Machine-learning estimates, not calculations

InTe (100) [Fm-3m]/MnPt (110) [P4/mmm] interface / surrogate r2SCAN+rVV10 / work of separation 1.77 J/m²
TiSe (10-10) [P6₃/mmc]/PdCu₃ (111) [Pm-3m] interface / surrogate r2SCAN+rVV10 / work of separation 1.8 J/m²
Ti₃InN (110) [Pm-3m]/Sr₃GeO (100) [Pnma] interface / surrogate r2SCAN+rVV10 (remark: this method failed a lab check: work of separation) / work of separation 1.8 J/m²
Ba₃SnO (100) [Pm-3m]/NbRu (111) [P4/mmm] interface / surrogate r2SCAN+rVV10 / work of separation 2.53 J/m²
Ag₃PO₄ (110) [P-43n]/BaZnF₄ (010) [Cmc2₁] interface / surrogate r2SCAN+rVV10 / work of separation 0.63 J/m²
C2/c Cu6Sn5(001) on P21/c Pd7Se2(10-1) / surrogate r2SCAN+rVV10 / work of separation 2.64 J/m²
Ca(001) on W2C(101) (ζ-Fe2N structure) / surrogate r2SCAN+rVV10 (remark: this method has passed no lab check, and failed one on pairs that react) / work of separation 2.34 J/m²
ScGe (010) [Cmcm]/TiO₂ (101) [I4₁/amd] interface / surrogate r2SCAN+rVV10 (remark: this method failed a lab check: work of separation) / work of separation 1.35 J/m²
RbI (110) [Fm-3m]/CaZnF₄ (112) [I4₁/a] interface / surrogate r2SCAN+rVV10 / work of separation 0.4 J/m²
Au (100) [Fm-3m]/SrPd₂ (100) [Fd-3m] interface / surrogate r2SCAN+rVV10 / work of separation 2.59 J/m²
HfW₂ (110) [Fd-3m]/CaF₂ (110) [Fm-3m] interface / surrogate r2SCAN+rVV10 (remark: this method failed a lab check: work of separation) / work of separation 1.16 J/m²
I4/mmm Gd2BiO2(101) on Pnnm InS(010) / surrogate r2SCAN+rVV10 (remark: this method failed a lab check: work of separation) / work of separation 1.46 J/m²
BaPd (010) [Cmcm]/CoPt (101) [P4/mmm] interface / surrogate r2SCAN+rVV10 / work of separation 1.96 J/m²
Nb₄N₅ (001) [I4/m]/SrTe (100) [Fm-3m] interface / surrogate r2SCAN+rVV10 (remark: this method failed a lab check: work of separation) / work of separation 1.02 J/m²
Pm-3m PrHg(100) on P6/mmm ZrB2(11-20) / surrogate r2SCAN+rVV10 / work of separation 3.17 J/m²
Fm-3m Rh2P(110) on P42/mnm Bi2MgO6(110) / surrogate r2SCAN+rVV10 (remark: this method failed a lab check: work of separation) / work of separation 2.92 J/m²